Learned estimates of DFT results

## RhTe2 contact to H-terminated diamond(100)
ML-r²SCAN with HSE06 band edges results
remark: this method failed a lab check
Schottky barrier height for electrons: 4.91 eV

## Hf2Au on 4H-SiC(0001)
ML-r²SCAN with HSE06 band edges results
remark: this method failed a lab check
Schottky barrier height for electrons: 1.21 eV